Formula  Symmetry  Functional  Result
ordered Ba0.25Ca0.75Y5  P41212  ML-r²SCAN  interband ε2 at 0.5 eV 57
La4Sb5Ge2  P2/m  ML-r²SCAN  optical absorption per unit volume of a small spherical particle in water between 400 and 700 nm 13.7 μm²/μm³